crystal	method	remark	result
Pb(111) on N-ended TaN(11−21) (ε-TaN structure)	ML-r2SCAN+rVV10	this method failed a lab check	ideal work of separation (W_sep) 1.2 J m-2
amorphous Ta73Sr27 oxide	ML-r2SCAN+rVV10	a learned potential made the glass	formation energy -3.2 eV atom⁻¹